Learned estimates of DFT results for known or invented materials (not calculations)

ML-r2SCAN run on Ti2VPd (space group Fm-3m), (110) surface finished: surface formation energy = 2.02 J/m^2
ML-r2SCAN run on PtAl4Ge5 (space group Cmmm), (131) surface finished: surface formation energy = 0.88 J/m^2
ML-r2SCAN run on CuMoGeSi3 (space group P4mm), (102) surface finished: surface formation energy = 1.57 J/m^2
ML-r2SCAN run on CaBe2N2 (space group I4/mcm), (211) slab finished: surface formation energy = 1.41 J/m^2